Machine-learning estimates, not calculations

compound	symmetry	case	theory	remark	result
sapphire (Al2O3)	-	Cl_O substitution next to a Fe atom occupying an Al site	estimated HSE06	shallow levels aren't counted	-1/-2 ionization level above the VBM 7.99 eV
2H-WSe2	-	Na_W substitution beside nitrogen at a selenium site	ML-HSE06	shallow levels aren't counted	transition level above valence band (-2/-3) 1.1 eV
zinc-blende GaAs	F-43m	complex of F at an As site and an In_Ga substitution	ML-HSE06	shallow levels aren't counted	location of ε(+2/0) above the valence band edge 0.6 eV
HfZrO4	Pc	iron substituting for zirconium next to lithium in place of one hafnium atom, an ordered alloy	estimated HSE06	shallow levels aren't counted	energy of the 0/-1 transition above the valence band top 1.12 eV